Estimates for ideal, clean interfaces

SnO2 (101) (P4_2/mnm) covered by HoHg (100) (Pm-3m) by ML-predicted r²SCAN+rVV10 (remark: this method failed a lab check: work of separation) -> ideal work of separation 4.86 J/m2
Sr (111) deposited on TaSi2 (10−11) (C40 structure) by ML-predicted r²SCAN+rVV10 (remark: this method has passed no lab check, and failed one on pairs that react) -> ideal work of separation 1.98 J/m2
MoSi2 (101) (I4/mmm) covered by Li (111) (Im-3m) by ML-predicted r²SCAN+rVV10 -> ideal work of separation 2.52 J/m2
Pm-3m CoGa(110) on R-3m KHoS2(10-14) by ML-predicted r²SCAN+rVV10 (remark: this method failed a lab check: work of separation) -> ideal work of separation 1.07 J/m2
GeSe (001) (Pnma) covered by Ge2ON2 (110) (Cmc2_1) by ML-predicted r²SCAN+rVV10 -> ideal work of separation 0.89 J/m2
BaPbO3 (121) (Imma) covered by FeSi (110) (P2_13) by ML-predicted r²SCAN+rVV10 -> ideal work of separation 3.51 J/m2
MgSiAs2 (001) (I-42d) covered by AlAs (110) (F-43m) by ML-predicted r²SCAN+rVV10 -> ideal work of separation 1.18 J/m2
CuSbS2 (001) (Pnma) covered by TiAlN2 (110) (P4/mmm) [rock salt (100)] by ML-predicted r²SCAN+rVV10 (remark: this method failed a lab check: work of separation) -> ideal work of separation 1.09 J/m2